These calculated values have been blurred a little, so none is exact

We ran approximate HSE06 on the nearest-neighbour pair of Sn at a site normally held by Si and the Na interstitial in diamond cubic Si (Fd-3m) and found that its binding energy associated with Sn_Si(0) + Na_i(+1) → Sn_Si–Na_i(+1) is 0.4 eV.
When the 1NN complex of H at an interstitial site with one Hf atom in place of a host Ge atom in alpha-quartz GeO2 (P3121) is calculated with approximate HSE06, the binding energy (positive if they attract) (between neutral defects) is -0.1 eV.
When one Zr atom in place of a host La atom directly beside a single Si atom replacing La in hexagonal La2O3 (P-3m1) is calculated with approximate HSE06, the binding energy (positive if they attract) (Si_La(+1) + Zr_La(+1) → Si_La–Zr_La(+2)) is 0.02 eV.
When Li on Zn's site next to Mg on Zn's site in wurtzite ZnO is calculated with approximate HSE06 (remark: Li_Zn probably holds its hole too weakly here), the binding energy with the Fermi level at mid-gap is 0.25 eV.
When the Se_S substitutional defect directly beside F on the S sublattice in 2H-MoS2 (P63/mmc) is calculated with approximate HSE06 (remark: F_S–Se_S(0) has its parts in two layers), the complex binding energy, F_S(0) + Se_S(0) → F_S–Se_S(0) is 0.11 eV.
When the nearest-neighbour pair of the V_As defect and one C atom in place of a host As atom in zinc-blende AlAs is calculated with approximate HSE06, the binding energy for E_F pinned at the valence band's top is 1.2 eV.
When Ba on Hf's site next to Ti on Hf's site in m-HfO2 is calculated with approximate HSE06 (remark: the host may rearrange around Ba_Hf–Ti_Hf(0); the host may rearrange around Ba_Hf(0)), the neutral-state association energy is 0.91 eV.
When the Sc_Hf-Y_Hf complex in HfZrO4 (Pc) (an ordered alloy) is calculated with approximate HSE06 (remark: the host may rearrange around Sc_Hf–Y_Hf(+1); the host may rearrange around Sc_Hf(+1)), the pair binding energy at total charge +1 is 0.64 eV.
We ran approximate HSE06 on a vacant O site paired with Hf occupying one Si site at nearest-neighbour distance in alpha-quartz SiO2 (P3221) (remark: Hf_Si–v_O(+2) may not be converged) and found that its binding energy (positive if they attract) (Hf_Si(0) + v_O(+2) → Hf_Si–v_O(+2)) is 1.45 eV.
We ran approximate HSE06 on interstitial C next to interstitial O in 4H-SiC and found that its binding energy (positive if they attract) (C_i(+2) + O_i(0) → C_i–O_i(+2)) is 3.1 eV.
We ran approximate HSE06 on the Zr_In-H_i complex in bixbyite In2O3 and found that its binding energy with the Fermi level at the host's own trapped hole's level is -0.31 eV.
When a nearest-neighbor pair of Zr in place of one Ga atom and F on the O site in beta-Ga2O3 is calculated with approximate HSE06, the binding energy (positive if they attract) (between neutral defects) is -0.43 eV.